Estimates for ideal, clean interfaces

At the ML-estimated r2SCAN+rVV10 level, cubic NdSe(100) with a cubic TmAu(111) overlayer shows a work per unit area to separate the interface into two free surfaces of 1.52 J/m².
At the ML-estimated r2SCAN+rVV10 level, cubic NbC(100) with a face-centered cubic Ac(100) overlayer shows a work per unit area to separate the interface into two free surfaces of 1.95 J/m².
According to ML-estimated r2SCAN+rVV10, B2 PrHg(110) with a cubic Pd3Sn(111) overlayer has a work per unit area to separate the interface into two free surfaces of 2.52 J/m².
According to ML-estimated r2SCAN+rVV10, P4/mbm Nb3Si2(100) on P63/mmc PtSn(10-10) has a work per unit area to separate the interface into two free surfaces of 2.67 J/m².
At the ML-estimated r2SCAN+rVV10 level, Al(001) on top of Ta-ended Ta2AlC(0001) (remark: this method has passed no lab check, and failed one on pairs that react) shows a reversible work per unit area to separate the interface into two free surfaces of 4.31 J/m².
According to ML-estimated r2SCAN+rVV10, cubic RbI(100) with a hexagonal BaAg5(11-21) overlayer (remark: this method failed a lab check: work of separation) has a work per unit area to separate the interface into two free surfaces of 0.43 J/m².
According to ML-estimated r2SCAN+rVV10, Y(0001) on top of CaCO3(10−14) (remark: this method failed a lab check: a work of adhesion's change between two substrates) has a reversible work per unit area to separate the interface into two free surfaces of 1 J/m².
At the ML-estimated r2SCAN+rVV10 level, hexagonal YCu5(0001) with a tetragonal HfSiS(001) overlayer shows a work per unit area to separate the interface into two free surfaces of 1.71 J/m².
At the ML-estimated r2SCAN+rVV10 level, Pnma ZrGe(010) on I4/mmm K2HgO2(110) (remark: this method failed a lab check: work of separation) shows a work per unit area to separate the interface into two free surfaces of 1.92 J/m².
At the ML-estimated r2SCAN+rVV10 level, Ti(0001) on ZrO2(001) (tetragonal zirconia structure) (remark: this method failed a lab check: a work of adhesion's change between two substrates) shows a reversible work per unit area to separate the interface into two free surfaces of 3.42 J/m².
According to ML-estimated r2SCAN+rVV10, cubic Mg2Si(110) with a B2 PrHg(110) overlayer (remark: this method failed a lab check: work of separation) has a work per unit area to separate the interface into two free surfaces of 1.57 J/m².
According to ML-estimated r2SCAN+rVV10, hexagonal Cd(10-10) with a tetragonal Ta2Si(101) overlayer has a work per unit area to separate the interface into two free surfaces of 2.3 J/m².
At the ML-estimated r2SCAN+rVV10 level, Cmcm TaB(010) on Fm-3m HoTe(100) shows a work per unit area to separate the interface into two free surfaces of 2.57 J/m².
According to ML-estimated r2SCAN+rVV10, Hf(0001) on top of WO3(010) (remark: this method failed a lab check: a work of adhesion's change between two substrates) has a reversible work per unit area to separate the interface into two free surfaces of 3.65 J/m².
At the ML-estimated r2SCAN+rVV10 level, tetragonal ZnGeP2(110) with a tetragonal CuInS2(110) overlayer shows a work per unit area to separate the interface into two free surfaces of 1.68 J/m².
At the ML-estimated r2SCAN+rVV10 level, I4/mcm CuAl2(211) on Fm-3m KCl(100) (remark: this method failed a lab check: work of separation) shows a work per unit area to separate the interface into two free surfaces of 0.32 J/m².
At the ML-estimated r2SCAN+rVV10 level, cubic SnTe(110) with a cubic KBr(110) overlayer shows a work per unit area to separate the interface into two free surfaces of 0.45 J/m².
At the ML-estimated r2SCAN+rVV10 level, Mn5Si3-type Ti5Si3(0001) with a tetragonal Mn2Au(110) overlayer shows a work per unit area to separate the interface into two free surfaces of 3.04 J/m².
According to ML-estimated r2SCAN+rVV10, monoclinic Ni3Sn4(001) with a hexagonal LaGa2(10-12) overlayer has a work per unit area to separate the interface into two free surfaces of 1.91 J/m².
According to ML-estimated r2SCAN+rVV10, Pm-3m LuPd(110) on P-421m AgYTe2(100) (remark: this method failed a lab check: work of separation) has a work per unit area to separate the interface into two free surfaces of 1.39 J/m².
According to ML-estimated r2SCAN+rVV10, tetragonal MnO2(100) with a tetragonal SrS2(112) overlayer has a work per unit area to separate the interface into two free surfaces of 1.22 J/m².
According to ML-estimated r2SCAN+rVV10, Pmmn Ag3Sn(001) on Fm-3m HoTe(100) has a work per unit area to separate the interface into two free surfaces of 1.17 J/m².
According to ML-estimated r2SCAN+rVV10, rhombohedral Ni3S2(10-11) with a hexagonal Ta3AlC2(0001) overlayer has a work per unit area to separate the interface into two free surfaces of 3.5 J/m².
At the ML-estimated r2SCAN+rVV10 level, tetragonal La2O2Te(103) with a β-TeO3(12-32) overlayer shows a work per unit area to separate the interface into two free surfaces of 1.65 J/m².